Surrogate-model predictions

| Compound | Symmetry | System | Method | Result |
|---|---|---|---|---|
| monoclinic ZrO2 | - | Ru_i migration, charge state +2 | ML-HSE06 hybrid DFT | migration barrier 3.63 eV |
| MgO | Fm-3m, no. 225 | P replacing Mg paired with a Na interstitial | estimated HSE06 hybrid DFT | association energy (P_Mg[3+] + Na_i[1+] -> (P_Mg–Na_i)[4+], positive if bound) -0.79 eV |
| ZrSiO4 | I41/amd | Al on Si's site next to Ti on Si's site | surrogate HSE06 hybrid DFT | association energy (EF = Ev + Eg/2, positive if bound) 0.05 eV |
| α-SnO | P4/nmm | Sc on Sn's site next to Zr on Sn's site | ML-HSE06 hybrid DFT | association energy (neutral pair from neutral constituents, positive if bound) 0.07 eV |
| zinc-blende GaAs | - | C_i migration, charge state +2 | ML-r2SCAN meta-GGA | migration barrier 1 eV |
| polar orthorhombic HfO2 | Pca2_1, no. 29 | Lu replacing Hf paired with Sc replacing Hf | ML-predicted HSE06 hybrid DFT | association energy (Fermi level at the host's own trapped hole's level, positive if bound) 0.82 eV |
| wurtzite AlN | P63mc | Sc on Al's site next to Zr on Al's site | ML-HSE06 hybrid DFT | association energy (EF = Ev + Eg/2, positive if bound) 0.01 eV |
| TiO2 | I41/amd | Pd migration by the interstitial mechanism, anatase, charge 0 | estimated r2SCAN meta-GGA | migration barrier 0.92 eV |
| β-Ga2O3 | - | Ga-vacancy-assisted migration of Ga-site Mo, charge state -3 | surrogate r2SCAN meta-GGA | migration barrier 2.52 eV |
| fcc Cu | - | Cu-vacancy-assisted migration of Cu-site B | surrogate r2SCAN meta-GGA | migration barrier 0.77 eV |
| zinc-blende ZnS | - | F replacing S paired with P replacing S | ML-HSE06 hybrid DFT | association energy (neutral pair from neutral constituents, positive if bound) 2.93 eV |
| Si2N2O | Cmc2_1, no. 36 | Fe replacing Si paired with Ga replacing N | ML-predicted HSE06 hybrid DFT | association energy (Fe_Si[1-] + Ga_N[1+] -> (Fe_Si–Ga_N)[0], positive if bound) 2.08 eV |